Surrogate-model predictions

According to ML-estimated r2SCAN+rVV10, Cu(111) grown on RuO2(110) has a work of separation of 2 J m⁻².
According to ML-estimated r2SCAN+rVV10, Fm-3m Co2MnGe(110) on Pm-3m ScAl3(111) has a work of separation of 3.5 J m⁻².
According to ML-estimated r2SCAN+rVV10, Ca3Ti2O7(110) grown on CdP2(100) has a work of separation of 0.8 J m⁻².
According to ML-estimated r2SCAN+rVV10, YCu5(10-10) grown on hexagonal C(0001) has a work of separation of 0.9 J m⁻².
According to ML-estimated r2SCAN+rVV10, Pd2B(010) grown on KMgH3(110) (remark: this method failed a lab check: work of separation) has a work of separation of 1.6 J m⁻².
At the ML-estimated r2SCAN+rVV10 level, K2Te(110) grown on AlInP2(112) [zincblende (110)] shows a work of separation of 0.7 J m⁻².
According to ML-estimated r2SCAN+rVV10, TiTc(110) grown on Ag2F(01-11) has a work of separation of 2.8 J m⁻².
According to ML-estimated r2SCAN+rVV10, NaScO2(10-14) grown on SrIn2O4(001) has a work of separation of 1.3 J m⁻².
At the ML-estimated r2SCAN+rVV10 level, Ti2AlN(0001) grown on ZrSe2(0001) (remark: this method failed a lab check: work of separation) shows a work of separation of 2.3 J m⁻².
According to ML-estimated r2SCAN+rVV10, Li2S(111) grown on NdPO4(001) has a work of separation of 0.6 J m⁻².
According to ML-estimated r2SCAN+rVV10, Ta(100) grown on GeS(001) (remark: this method failed a lab check: work of separation) has a work of separation of 3 J m⁻².
According to ML-estimated r2SCAN+rVV10, Pm-3m HfRu(100) on I-42d ZnGeAs2(110) (remark: this method failed a lab check: work of separation) has a work of separation of 3.1 J m⁻².
At the ML-estimated r2SCAN+rVV10 level, Ti6O(0001) grown on FeNi3(111) shows a work of separation of 5.3 J m⁻².
At the ML-estimated r2SCAN+rVV10 level, Y4C5(110) grown on PaN(100) shows a work of separation of 2 J m⁻².
According to ML-estimated r2SCAN+rVV10, PdCoO2(01-12) grown on PaAs(100) has a work of separation of 2.7 J m⁻².
According to ML-estimated r2SCAN+rVV10, P63/mmc Ti2GaN(0001) on P63/mmc Ta3AlC2(0001) has a work of separation of 5.8 J m⁻².